Estimates from a network trained on simulations for real and hypothetical materials (not simulated directly):

ML-r2SCAN+rVV10 run on C₁₀H₄I₅NO₂S in P1̄, #2 finished: energy separation between the two highest valence bands = 0.066 eV
ML-r2SCAN+rVV10 run on RbVAgPO₆ in P1̄, #2 finished: energy separation between the two highest valence bands = 0.003 eV